- cubic LaNi₂ (110) contact on chalcopyrite MgGeAs₂ (100): ML-r2SCAN+rVV10 with HSE06 band edges (remark: this method failed a lab check) Schottky barrier to the conduction band 0.6 eV
- hexagonal Ti (101̄1) contact on cubic GaP (110): ML-r2SCAN+rVV10 with HSE06 band edges (remark: this method failed a lab check) Schottky barrier to the conduction band 1.1 eV
- Im-3m Ta(110) on I4mm BaSrTi2O6(110) [perovskite (100)]: ML-r2SCAN+rVV10 with HSE06 band edges (remark: this method failed a lab check) Schottky barrier to the conduction band 0.2 eV
- B1 NdSb (100) contact on cubic Cu₃VS₄ (110): ML-r2SCAN+rVV10 with HSE06 band edges (remark: this method failed a lab check; 4f levels left out) Schottky barrier to the conduction band 0.8 eV
- tetragonal Mo₂B (001) contact on tetragonal ZnF₂ (100): ML-r2SCAN+rVV10 with HSE06 band edges (remark: this method failed a lab check) Schottky barrier to the conduction band 1.5 eV
- FeB-type TiB (101) contact on monoclinic AlGa₃N₄ (010) [wurtzite (11-20)]: ML-r2SCAN+rVV10 with HSE06 band edges (remark: this method failed a lab check) Schottky barrier to the conduction band 1.1 eV
- cubic CoSi₂ (110) contact on rhombohedral SnSb₂Te₄ (0001), coincidence cell 2: ML-r2SCAN+rVV10 with HSE06 band edges (remark: this method failed a lab check) Schottky barrier to the conduction band 0.0 eV
- hexagonal PdTe (101̄0) contact on orthorhombic Ba₂In₂O₅ (100): ML-r2SCAN+rVV10 with HSE06 band edges (remark: this method failed a lab check) Schottky barrier to the conduction band 1.0 eV
- orthorhombic Nb₂C (100) contact on tetragonal Ba₂HfS₄ (001): ML-r2SCAN+rVV10 with HSE06 band edges (remark: this method failed a lab check) Schottky barrier to the conduction band -0.8 eV
- fcc Cu (110) contact on orthorhombic GeSe (001): ML-r2SCAN+rVV10 with HSE06 band edges (remark: this method failed a lab check) Schottky barrier to the conduction band 0.8 eV
- P21/c MoO2(10-1) on I-42d CuBSe2(110): ML-r2SCAN+rVV10 with HSE06 band edges (remark: this method failed a lab check) Schottky barrier to the conduction band 1.9 eV
- NaCl-type PaN (100) contact on tetragonal BaO₂ (001), coincidence cell 2: ML-r2SCAN+rVV10 with HSE06 band edges (remark: this method failed a lab check) Schottky barrier to the conduction band 2.1 eV
- L12 TmIn₃ (110) contact on tetragonal CsN₃ (101): ML-r2SCAN+rVV10 with HSE06 band edges (remark: this method failed a lab check; 4f levels left out) Schottky barrier to the conduction band 1.3 eV
- orthorhombic AuSn₄ (001) contact on orthorhombic Rb₂Se₃ (110): ML-r2SCAN+rVV10 with HSE06 band edges (remark: this method failed a lab check) Schottky barrier to the conduction band 0.6 eV
- B1 NdSb (100) contact on mullite-type Bi₂Al₄O₉ (100), coincidence cell 3: ML-r2SCAN+rVV10 with HSE06 band edges (remark: this method failed a lab check; 4f levels left out) Schottky barrier to the conduction band 2.0 eV
- hexagonal close-packed Lu (101̄0) contact on trigonal ZrSe₂ (0001): ML-r2SCAN+rVV10 with HSE06 band edges (remark: this method failed a lab check) Schottky barrier to the conduction band 0.1 eV
- orthorhombic Ru₂Si (001) contact on orthorhombic GaO₂H (100): ML-r2SCAN+rVV10 with HSE06 band edges (remark: this method failed a lab check) Schottky barrier to the conduction band 1.0 eV
- orthorhombic ZrPtGe (100) contact on hexagonal BN (0001): ML-r2SCAN+rVV10 with HSE06 band edges (remark: this method failed a lab check) Schottky barrier to the conduction band 1.4 eV
- orthorhombic SrSn (111) contact on orthorhombic ScAlO₃ (001), coincidence cell 4: ML-r2SCAN+rVV10 with HSE06 band edges (remark: this method failed a lab check) Schottky barrier to the conduction band 2.2 eV
- D8m W₅Si₃ (100) contact on cubic ZrO₂ (111): ML-r2SCAN+rVV10 with HSE06 band edges (remark: this method failed a lab check) Schottky barrier to the conduction band 1.1 eV
- hexagonal ScB₂ (101̄1) contact on tetragonal Cu₂CdSiTe₄ (110): ML-r2SCAN+rVV10 with HSE06 band edges (remark: this method failed a lab check) Schottky barrier to the conduction band 0.5 eV
- cubic ScPt₃ (110) contact on Pb₂ZrBeO₆ (100) (I4mm) [perovskite (110)], coincidence cell 3: ML-r2SCAN+rVV10 with HSE06 band edges (remark: this method failed a lab check) Schottky barrier to the conduction band 0.4 eV
- cubic Ca (100) contact on monoclinic As₂Se₃ (010): ML-r2SCAN+rVV10 with HSE06 band edges (remark: this method failed a lab check) Schottky barrier to the conduction band 0.9 eV
- tetragonal VNi₃ (001) contact on cubic PbSe (100): ML-r2SCAN+rVV10 with HSE06 band edges (remark: this method failed a lab check) Schottky barrier to the conduction band -0.2 eV